Ag₃Ga in P6₃/mmc, No. 194 | ML-DFT-r2SCAN | permittivity at 633 nm (ε1): -17.6
NbVSe₂ in P6₃/mmc, No. 194 | ML-DFT-r2SCAN | permittivity at 633 nm (ε1): 6.8